ML-r²SCAN+rVV10 gives Zr<sub>3</sub>Sn<sub>7</sub>O<sub>20</sub> (131) [Cmmm, #65] an ionization potential of 7.39 eV.
ML-r²SCAN+rVV10 predicts that Rb<sub>2</sub>AgNbS<sub>4</sub> (112) [Fddd, #70] has an ionization potential of 4.95 eV.
ML-r2SCAN meta-GGA predicts that ordered CdSe<sub>0.75</sub>S<sub>0.25</sub> (11-20) [R3m, #160] has an ionization potential of 6.06 eV.
ML-r2SCAN meta-GGA predicts that Gd<sub>2</sub>HgRh<sub>2</sub>S<sub>7</sub> (310) [C2/c, #15] has an ionization potential of 5.33 eV.
ML-r2SCAN meta-GGA predicts that SrCa<sub>6</sub>O(PO<sub>4</sub>)<sub>4</sub> (0001) [R-3m, #166] has an ionization potential of 5.07 eV.
ML-r²SCAN+rVV10 gives the (11-26) surface of Na2S [P63/mmc] an ionization potential of 3.61 eV.
ML-r2SCAN meta-GGA predicts that F<sub>2</sub>CuFeO<sub>4</sub> (010) [Pmn2<sub>1</sub>, #31] has an ionization potential of 7.46 eV.
ML-r2SCAN meta-GGA gives the (11-20) surface of ZnInPS [R3m] an ionization potential of 5.59 eV.
ML-r²SCAN+U predicts that NiHfF<sub>6</sub> (01-12) [R-3, #148] has an ionization potential of 9.15 eV.
ML-r2SCAN meta-GGA predicts that NiAu<sub>3</sub>O<sub>6</sub> (111) [C2/c, #15] has an ionization potential of 6.70 eV.
ML-r²SCAN+rVV10 gives the (101) surface of Zn2Al4Te7 [P21] an ionization potential of 5.32 eV.
ML-r2SCAN meta-GGA gives Ge<sub>3</sub>O<sub>3</sub>N<sub>2</sub> (131) [Cmcm, #63] an ionization potential of 6.62 eV.
ML-r2SCAN meta-GGA predicts that ordered Hf<sub>0.5</sub>Zr<sub>0.5</sub>Ag<sub>2</sub>O<sub>3</sub> (102) [P2<sub>1</sub>, #4] has an ionization potential of 5.48 eV.
ML-r2SCAN meta-GGA predicts that the (011) surface of ScCl3 [Fddd] has an ionization potential of 8.37 eV.
ML-r2SCAN meta-GGA gives the (01-18) surface of Na2AgInH6 [R-3m] an ionization potential of 4.90 eV.
ML-r2SCAN meta-GGA gives the (20-1) surface of Ga3TcO8 [C2] an ionization potential of 7.66 eV.
ML-r²SCAN+rVV10 predicts that the (310) surface of ScCr2O4 [Fd-3m] has an ionization potential of 3.93 eV.
ML-r2SCAN meta-GGA gives the (100) surface of Fr3BiSe3 [P213] an ionization potential of 3.83 eV.
ML-r2SCAN meta-GGA predicts that Sb<sub>2</sub>AsSe<sub>2</sub> (010) [C2/m, #12] has an ionization potential of 4.94 eV.
ML-r²SCAN+rVV10 gives the (011) surface of Ag2HgS2 [P21/c] an ionization potential of 5.58 eV.
ML-r2SCAN meta-GGA predicts that Na<sub>2</sub>AmIO<sub>6</sub> (11-20) [R-3, #148] has an ionization potential of 5.25 eV.
ML-r2SCAN meta-GGA predicts that RbNa<sub>2</sub>VO<sub>4</sub> (103) [I-42m, #121] has an ionization potential of 4.85 eV.
ML-r2SCAN meta-GGA gives the (110) surface of BeI2 [P213] an ionization potential of 6.66 eV.
ML-r2SCAN meta-GGA predicts that BeGaSiP<sub>3</sub> (100) [P2<sub>1</sub>, #4] has an ionization potential of 5.66 eV.